Estimates for ideal, clean interfaces

a film of Ni3Se2(10-11) [R32] on PbTe(100) [Fm-3m] was studied in ML-estimated r2SCAN+rVV10 (remark: this method failed a lab check: work of separation), where its ideal work of separation (W_sep) equals 0.53 J/m^2.
a film of CoGe2(201) [Cmce] on Ti3AlC2(0001) [P63/mmc] was studied in ML-estimated r2SCAN+rVV10, where its ideal work of separation (W_sep) equals 4.46 J/m^2.
a film of TiB2(10-12) [P6/mmm] on CdS(100) [F-43m] was studied in ML-estimated r2SCAN+rVV10 (remark: this method failed a lab check: work of separation), where its ideal work of separation (W_sep) equals 2.33 J/m^2.
Within ML-estimated r2SCAN+rVV10, a film of Ru5Si3(110) [Pbam] on InS(100) [Pnnm] (remark: this method failed a lab check: work of separation) is found to have an ideal work of separation (W_sep) of 2.05 J/m^2.
Within ML-estimated r2SCAN+rVV10, a film of Co2MnGa(111) [Fm-3m] on TiSi2(001) [Cmcm] is found to have an ideal work of separation (W_sep) of 4.27 J/m^2.
a film of MoO2(010) [P21/c] on Ba2MgWO6(111) [Fm-3m] was studied in ML-estimated r2SCAN+rVV10 (remark: this method failed a lab check: work of separation), where its ideal work of separation (W_sep) equals 1.04 J/m^2.
a film of In(001) [I4/mmm] on TaTe4(110) [P4/mcc] was studied in ML-estimated r2SCAN+rVV10, where its ideal work of separation (W_sep) equals 0.59 J/m^2.
Pm-3m MgPd(110) on Fm-3m ZrO2(111) was studied in ML-estimated r2SCAN+rVV10 (remark: this method failed a lab check: work of separation), where its ideal work of separation (W_sep) equals 1.08 J/m^2.
a film of CoPt(100) [P4/mmm] on Te(10-10) [P3121] was studied in ML-estimated r2SCAN+rVV10 (remark: this method failed a lab check: work of separation), where its ideal work of separation (W_sep) equals 2.17 J/m^2.
P6/mmm MgB2(0001) on Fm-3m Cs2GeF6(111) was studied in ML-estimated r2SCAN+rVV10 (remark: this method failed a lab check: work of separation), where its ideal work of separation (W_sep) equals 0.27 J/m^2.
Fm-3m Cu(111) on Pm-3m YZn(110) was studied in ML-estimated r2SCAN+rVV10, where its ideal work of separation (W_sep) equals 2.89 J/m^2.
Within ML-estimated r2SCAN+rVV10, a film of FePt(001) [P4/mmm] on YSi(111) [Cmcm] is found to have an ideal work of separation (W_sep) of 4.1 J/m^2.
a film of RuAl(100) [Pm-3m] on YGe(010) [Cmcm] was studied in ML-estimated r2SCAN+rVV10, where its ideal work of separation (W_sep) equals 3.97 J/m^2.
a film of Cu2CdSnS4(001) [I-42m] on MgH2(101) [P42/mnm] was studied in ML-estimated r2SCAN+rVV10, where its ideal work of separation (W_sep) equals 0.52 J/m^2.
Within ML-estimated r2SCAN+rVV10, Be(0001) in contact with NbB(111) (CrB type) (remark: this method has passed no lab check, and failed one on pairs that react) is found to have a separation work of 3.67 J/m^2.
Within ML-estimated r2SCAN+rVV10, a film of LaMg2(110) [Fd-3m] on TaN(11-20) [P-62m] is found to have an ideal work of separation (W_sep) of 3.01 J/m^2.